Task: estimate the ML model of a dielectric-dependent hybrid with spin–orbit coupling result for the β-Ga₀.₇₅Al₁.₂₅O₃–β-Ga₀.₅Al₁.₅O₃ heterointerface on a (010) β-Al₀.₂₅In₀.₅Ga₁.₂₅O₃ substrate (remark: this method failed a lab check).
Answer: conduction-band edge of β-Al₁.₅Ga₀.₅O₃ above that of β-Al₁.₂₅Ga₀.₇₅O₃ 0.17 eV

Task: estimate the ML model of a dielectric-dependent hybrid with spin–orbit coupling result for SrHf0.5Ge0.5O3/Ba0.5Pb0.5Sn0.25Ti0.75O3 on PrScO3(001) (remark: this method failed a lab check).
Answer: conduction-band edge of Ba₀.₅Pb₀.₅Sn₀.₂₅Ti₀.₇₅O₃ above that of SrHf₀.₅Ge₀.₅O₃ -2.92 eV

Task: estimate the ML model of a dielectric-dependent hybrid with spin–orbit coupling result for SrSnO3/CaZr0.5Ti0.5O3 on AgTaO3(001) (remark: this method failed a lab check).
Answer: conduction-band edge of CaZr₀.₅Ti₀.₅O₃ above that of SrSnO₃ 0.70 eV

Task: estimate the ML model of a dielectric-dependent hybrid with spin–orbit coupling result for the β-Al₀.₅In₀.₂₅Ga₁.₂₅O₃–β-Al₁.₅In₀.₂₅Ga₀.₂₅O₃ heterointerface on a (−201) β-Al₁.₂₅Ga₀.₇₅O₃ substrate (remark: this method failed a lab check).
Answer: conduction-band edge of β-Al₁.₅In₀.₂₅Ga₀.₂₅O₃ above that of β-Al₀.₅In₀.₂₅Ga₁.₂₅O₃ 0.77 eV

Task: estimate the ML model of a dielectric-dependent hybrid with spin–orbit coupling result for the Ba₀.₅Sr₀.₅Zr₀.₂₅Sn₀.₇₅O₃–PbSn₀.₂₅Zr₀.₇₅O₃ heterointerface on a (001) PrScO₃ substrate (remark: this method failed a lab check).
Answer: conduction-band edge of PbZr₀.₇₅Sn₀.₂₅O₃ above that of Ba₀.₅Sr₀.₅Zr₀.₂₅Sn₀.₇₅O₃ -0.62 eV

Q: What does an ML model of a dielectric-dependent hybrid with spin–orbit coupling give for the Bi₀.₅Y₀.₅ScO₃–SrSn₀.₂₅Zr₀.₇₅O₃ heterointerface on a (001) PbSnO₃ substrate (remark: this method failed a lab check)?
A: The conduction-band edge of SrZr₀.₇₅Sn₀.₂₅O₃ above that of Y₀.₅Bi₀.₅ScO₃ is 0.90 eV.

Task: estimate the ML model of a dielectric-dependent hybrid with spin–orbit coupling result for the β-Al₀.₅In₀.₂₅Ga₁.₂₅O₃–β-Lu₂O₃ heterointerface on a (010) β-Al₀.₇₅Ga₁.₂₅O₃ substrate (remark: this method failed a lab check).
Answer: conduction-band edge of β-Lu₂O₃ above that of β-Al₀.₅In₀.₂₅Ga₁.₂₅O₃ 1.52 eV

Q: What does an ML model of a dielectric-dependent hybrid with spin–orbit coupling give for the KNbO₃–BiSc₀.₇₅Al₀.₂₅O₃ heterointerface on a (001) AgNbO₃ substrate (remark: this method failed a lab check)?
A: The conduction-band edge of BiAl₀.₂₅Sc₀.₇₅O₃ above that of KNbO₃ is 1.35 eV.

Q: What does an ML model of a dielectric-dependent hybrid with spin–orbit coupling give for the β-Ga₁.₅Al₀.₅O₃–β-In₀.₅Al₀.₅GaO₃ heterointerface on a (010) β-Al₀.₂₅Ga₁.₇₅O₃ substrate (remark: this method failed a lab check)?
A: The conduction-band edge of β-Al₀.₅In₀.₅GaO₃ above that of β-Al₀.₅Ga₁.₅O₃ is -0.63 eV.

Q: What does an ML model of a dielectric-dependent hybrid with spin–orbit coupling give for the PbSnO₃–LaScO₃ heterointerface on a (001) NaTaO₃ substrate (remark: this method failed a lab check)?
A: The conduction-band edge of LaScO₃ above that of PbSnO₃ is 2.55 eV.

Task: estimate the ML model of a dielectric-dependent hybrid with spin–orbit coupling result for the Sr₀.₅Pb₀.₅Zr₀.₇₅Ti₀.₂₅O₃–BaTiO₃ heterointerface on a (001) KNbO₃ substrate (remark: this method failed a lab check).
Answer: conduction-band edge of BaTiO₃ above that of Sr₀.₅Pb₀.₅Zr₀.₇₅Ti₀.₂₅O₃ -1.00 eV

Task: estimate the ML model of a dielectric-dependent hybrid with spin–orbit coupling result for the La₀.₅Y₀.₅Al₀.₅In₀.₅O₃–CaHfO₃ heterointerface on a (001) SrTiO₃ substrate (remark: this method failed a lab check).
Answer: conduction-band edge of CaHfO₃ above that of La₀.₅Y₀.₅Al₀.₅In₀.₅O₃ 0.05 eV

Q: What does an ML model of a dielectric-dependent hybrid with spin–orbit coupling give for the SrSnO₃–CaSnO₃ heterointerface on a (001) AgNbO₃ substrate (remark: this method failed a lab check)?
A: The conduction-band edge of CaSnO₃ above that of SrSnO₃ is 0.36 eV.

Q: What does an ML model of a dielectric-dependent hybrid with spin–orbit coupling give for the Sr₀.₅Ba₀.₅HfO₃–AgSbO₃ heterointerface on a (001) SrSnO₃ substrate (remark: this method failed a lab check)?
A: The conduction-band edge of AgSbO₃ above that of Ba₀.₅Sr₀.₅HfO₃ is -3.92 eV.

Task: estimate the ML model of a dielectric-dependent hybrid with spin–orbit coupling result for the β-Ga₁.₇₅Al₀.₂₅O₃–β-Ga₂O₃ heterointerface on a (001) β-In₀.₅Ga₁.₅O₃ substrate (remark: this method failed a lab check).
Answer: conduction-band edge of β-Ga₂O₃ above that of β-Al₀.₂₅Ga₁.₇₅O₃ -0.19 eV

Task: estimate the ML model of a dielectric-dependent hybrid with spin–orbit coupling result for the β-Ga₀.₅Al₁.₅O₃–β-Ga₁.₂₅Al₀.₇₅O₃ heterointerface on a (−201) β-In₀.₂₅Ga₁.₇₅O₃ substrate (remark: this method failed a lab check).
Answer: conduction-band edge of β-Al₀.₇₅Ga₁.₂₅O₃ above that of β-Al₁.₅Ga₀.₅O₃ -0.61 eV

Task: estimate the ML model of a dielectric-dependent hybrid with spin–orbit coupling result for the β-Ga₁.₂₅Al₀.₇₅O₃–β-Al₀.₅In₀.₂₅Ga₁.₂₅O₃ heterointerface on a (010) β-Al₁.₂₅In₀.₅Ga₀.₂₅O₃ substrate (remark: this method failed a lab check).
Answer: conduction-band edge of β-Al₀.₅In₀.₂₅Ga₁.₂₅O₃ above that of β-Al₀.₇₅Ga₁.₂₅O₃ -0.53 eV

Task: estimate the ML model of a dielectric-dependent hybrid with spin–orbit coupling result for the AgNbO₃–PbGe₀.₇₅Zr₀.₂₅O₃ heterointerface on a (001) CaZr₀.₅Ge₀.₅O₃ substrate (remark: this method failed a lab check).
Answer: conduction-band edge of PbZr₀.₂₅Ge₀.₇₅O₃ above that of AgNbO₃ 1.03 eV

Q: What does an ML model of a dielectric-dependent hybrid with spin–orbit coupling give for β-Ga2O3/β-Al1.5Ga0.5O3 on β-AlIn0.25Ga0.75O3(001) (remark: this method failed a lab check)?
A: The conduction-band edge of β-Al₁.₅Ga₀.₅O₃ above that of β-Ga₂O₃ is 1.31 eV.

Task: estimate the ML model of a dielectric-dependent hybrid with spin–orbit coupling result for the β-In₀.₂₅Al₀.₇₅GaO₃–β-Ga₀.₇₅Al₁.₂₅O₃ heterointerface on a (001) β-Al₀.₅Ga₁.₅O₃ substrate (remark: this method failed a lab check).
Answer: conduction-band edge of β-Al₁.₂₅Ga₀.₇₅O₃ above that of β-Al₀.₇₅In₀.₂₅GaO₃ 0.71 eV

Task: estimate the ML model of a dielectric-dependent hybrid with spin–orbit coupling result for the β-Ga₁.₂₅Al₀.₇₅O₃–β-Ga₀.₅Al₁.₅O₃ heterointerface on a (010) β-In₀.₅Ga₁.₅O₃ substrate (remark: this method failed a lab check).
Answer: conduction-band edge of β-Al₁.₅Ga₀.₅O₃ above that of β-Al₀.₇₅Ga₁.₂₅O₃ 0.64 eV

Q: What does an ML model of a dielectric-dependent hybrid with spin–orbit coupling give for the β-Ga₁.₂₅Al₀.₇₅O₃–β-Al₁.₅In₀.₂₅Ga₀.₂₅O₃ heterointerface on a (010) β-Al₀.₂₅Ga₁.₇₅O₃ substrate (remark: this method failed a lab check)?
A: The conduction-band edge of β-Al₁.₅In₀.₂₅Ga₀.₂₅O₃ above that of β-Al₀.₇₅Ga₁.₂₅O₃ is 0.18 eV.

Q: What does an ML model of a dielectric-dependent hybrid with spin–orbit coupling give for Sr0.5Pb0.5HfO3/K0.5Ag0.5Nb0.75Sb0.25O3 on SrZr0.5Ti0.5O3(001) (remark: this method failed a lab check)?
A: The conduction-band edge of K₀.₅Ag₀.₅Nb₀.₇₅Sb₀.₂₅O₃ above that of Sr₀.₅Pb₀.₅HfO₃ is -1.85 eV.

Q: What does an ML model of a dielectric-dependent hybrid with spin–orbit coupling give for β-Al0.75In0.25GaO3/β-Al1.25Ga0.75O3 on β-Ga2O3(−201) (remark: this method failed a lab check)?
A: The conduction-band edge of β-Al₁.₂₅Ga₀.₇₅O₃ above that of β-Al₀.₇₅In₀.₂₅GaO₃ is 0.49 eV.